ML estimates for known or invented materials (not calculations)

- YVGe2 (Cmcm): ML-r²SCAN plasma frequency 2.15 eV
- Sr₂NiPt (Cmcm, No. 63): ML-r²SCAN plasma frequency 2.08 eV
- Rh₂IrGa₃ (P4/mmm, No. 123): ML-r²SCAN plasma frequency 4.67 eV
- TiNbIn (P6₃/mmc, No. 194): ML-r²SCAN plasma frequency 2.82 eV
- Y6Au2Se3S (C2/m): ML-r²SCAN plasma frequency 2.60 eV
- La₃Si₅ (Fdd2, No. 43): ML-r²SCAN plasma frequency 2.20 eV
- Zr₅Ta₅C₂S₆ (P6₃/mcm, No. 193): ML-r²SCAN plasma frequency 2.54 eV
- CoZn₂ (Cmcm, No. 63): ML-r²SCAN plasma frequency 3.61 eV
- AuAlSi2 (C2): ML-r²SCAN plasma frequency 2.59 eV
- HfBFe₄ (R3, No. 146): ML-r²SCAN plasma frequency 2.86 eV
- Pd₃Cu₂Ga (Cmmm, No. 65): ML-r²SCAN plasma frequency 5.52 eV
- NdCu₂As₂O₄Se₂ (C2/m, No. 12): ML-r²SCAN plasma frequency 1.56 eV
- LaY₆Sc₂ (P6̄2m, No. 189): ML-r²SCAN plasma frequency 1.93 eV
- Sr₃Rh₆Li₂ (Im3̄m, No. 229): ML-r²SCAN plasma frequency 2.96 eV
- CaAu₃Ba₃ (P2₁/m, No. 11): ML-r²SCAN plasma frequency 2.11 eV
- BaCaAl5 (I4/mmm): ML-r²SCAN plasma frequency 3.94 eV